Machine-learning estimates, not calculations

formula; functional; remark; separation work [J/m^2]
monoclinic Ni3Sn4(20-1)/fcc Au(110); ML-r2SCAN+rVV10; -; 2.2
cubic NbC(100)/L12 ScRh3(100); ML-r2SCAN+rVV10; -; 3.42
TaN(10-10) [P-6m2]/rhombohedral LaCuO2(11-20); ML-r2SCAN+rVV10; this method failed a lab check: work of separation; 1.06
β-Mo2N(101)/cubic ScPt(110); ML-r2SCAN+rVV10; -; 3.47
cubic YPd3(110)/rhombohedral Ti5Al2C3(0001); ML-r2SCAN+rVV10; -; 4.28
orthorhombic InGaN2(010) [wurtzite (10-10)]/hexagonal ZnO(10-10); ML-r2SCAN+rVV10; -; 3.29
rutile IrO2(100)/A15 Nb3Au(110); ML-r2SCAN+rVV10; -; 5.84
CsCl-type PrCd(100)/rhombohedral NaYS2(10-11); ML-r2SCAN+rVV10; this method failed a lab check: work of separation; 1.25